Estimates, from a fitted model

Columns: ML-estimated bulk modulus K [GPa]; ML-estimated volume per atom [Å³/atom]; ML-estimated coefficient of thermal expansion [ppm/°C]
YCl2 [P-3m1] is 26.5 25.9 23
Lu2.6Al0.4O4 is 163 13.55 7.9
Sm26Cr8Ge9 is 59 26.1 12
Mo0.86Rh0.14 is 273 15.29 6.9
SmCdPS is 71 23.6 10
Y3Te4 [Pbam] is 47.8 31.3 13
Ba2Pb0.97In0.03 is 20.9 44.2 22
Al2HgO4 is 178 10.84 6.9